At the ML-r2SCAN level, LaCrSi3Ir3 (No. 141) shows a stiffness coefficient c44 of 97 GPa.
At the ML-r2SCAN level, MgCu2Sn (Fm-3m) shows a stiffness coefficient c44 of 62 GPa.
According to ML-r2SCAN, Mg(HCrO4)2 (No. 14) has a stiffness coefficient c44 of 22 GPa.
At the ML-r2SCAN+rVV10 level, AgInGa4Se8 (C2) shows a stiffness coefficient c44 of 25 GPa.
According to ML-r2SCAN+rVV10, Mn5Te8 (F-43m) has a stiffness coefficient c44 of 14 GPa.
At the ML-r2SCAN level, Mg4TaRh5 (No. 5) shows a stiffness coefficient c44 of 72 GPa.
According to ML-r2SCAN, VMoMn4 (No. 160) has a stiffness coefficient c44 of 89 GPa.
According to ML-r2SCAN+U, Ca3Ni3PtO8 (R-3m) has a stiffness coefficient c44 of 73 GPa.
At the ML-r2SCAN level, CrGaSb (No. 70) shows a stiffness coefficient c44 of 47 GPa.
According to ML-r2SCAN, Na2Sn4O7 (P-1) has a stiffness coefficient c44 of 29 GPa.
According to ML-r2SCAN, Y4Hf2V3Au18 (No. 82) has a stiffness coefficient c44 of 47 GPa.
At the ML-r2SCAN level, MgIn8Co2Au (No. 15) shows a stiffness coefficient c44 of 28 GPa.
At the ML-r2SCAN level, Ca2HfSnN4 (No. 10) shows a stiffness coefficient c44 of 111 GPa.
According to ML-r2SCAN, LaZn3Ge (No. 63) has a stiffness coefficient c44 of 59 GPa.
According to ML-r2SCAN, Y5Se2 (No. 63) has a stiffness coefficient c44 of 33 GPa.
According to ML-r2SCAN+rVV10, CaY2MgSb2C (No. 6) has a stiffness coefficient c44 of 44 GPa.